MnRuIrSn (space group P-42_1m, #113)
functional: ML-r2SCAN
formation energy from the elements: -0.26 eV atom⁻¹

I-42d SiO2(100) on R-3m SnSb2Te4(0001)
functional: ML-r2SCAN+rVV10 with HSE06 band edges
VBO (SiO2 − SnSb2Te4): -4.43 eV

Lu2OF4 (space group P4_2/m, #84)
functional: ML-r2SCAN
CBM effective mass: 0.55 m0

a-Se-Hf-As (37 at.% Hf and 16 at.% As, balance Se)
functional: ML-r2SCAN+rVV10
remark: a learned potential made the glass
formation energy: -1.19 eV atom⁻¹

Sc2Al (space group I4/mmm), (001) surface
functional: an ML model of the study of adsorption in HSE06+D4 (starting from r2SCAN's structures)
H* adsorption energy ΔE_ads (hybrid DFT, HSE06+D4): -1.00 eV

(312) ordered Mg0.5Hg0.5SnO2 surface (space group I-4, #82)
functional: ML-r2SCAN+rVV10
surface energy per unit area: 0.53 J m-2

(101) GaSeF surface (space group Pnnm, #58)
functional: ML-r2SCAN+rVV10
surface energy per unit area: 0.42 J m-2

PdSe2(001) on a LaYO3(100) substrate
functional: ML-r2SCAN+rVV10 with HSE06 band edges
VBO (PdSe2 − LaYO3): 1.73 eV